Estimates for ideal, clean interfaces

As2Te3(001) (C2/m) on a Ho2O2Se(01-11) (P-3m1) substrate | ML-r2SCAN+rVV10 | W_sep 0.42 J/m^2
Ti3AlC(100) (Pm-3m) on a NdZn(100) (Pm-3m) substrate | ML-r2SCAN+rVV10 | W_sep 2.82 J/m^2
PtSb(10-11) (P6_3/mmc) on a GaP(110) (F-43m) substrate | ML-r2SCAN+rVV10 (remark: this method failed a lab check: work of separation) | W_sep 1.36 J/m^2
NbIr3(110) (Pm-3m) on a Mo3Al2C(110) (P4_132) substrate | ML-r2SCAN+rVV10 | W_sep 5.55 J/m^2
TlErS2(0001) (R-3m) on a Cs2Se3(110) (Cmc2_1) substrate | ML-r2SCAN+rVV10 | W_sep 0.3 J/m^2
SrS(100) (Fm-3m) on an InSb(100) (F-43m) substrate | ML-r2SCAN+rVV10 | W_sep 0.44 J/m^2
Al2O3(01-12) (R-3c) on a Sr2Ge(100) (Pnma) substrate | ML-r2SCAN+rVV10 | W_sep 1.01 J/m^2
Pd2Ge(10-10) (P-62m) on a Tl2PtCl6(100) (Fm-3m) substrate | ML-r2SCAN+rVV10 (remark: this method failed a lab check: work of separation) | W_sep 0.72 J/m^2
YSi(111) (Cmcm) on a SrZrN2(10-14) (R-3m) substrate | ML-r2SCAN+rVV10 (remark: this method failed a lab check: work of separation) | W_sep 1.14 J/m^2
Mo3B2(100) (P4/mbm) on a BaAg2(112) (Imma) substrate | ML-r2SCAN+rVV10 | W_sep 2.08 J/m^2
P-6m2 ZrTe(11-20) on C2/m As2Te3(100) | ML-r2SCAN+rVV10 (remark: this method failed a lab check: work of separation) | W_sep 1.06 J/m^2
Sm(0001) (P6_3/mmc) on an Al2O3(0001) (R-3c) substrate | ML-r2SCAN+rVV10 (remark: this method failed a lab check: work of separation) | W_sep 1.86 J/m^2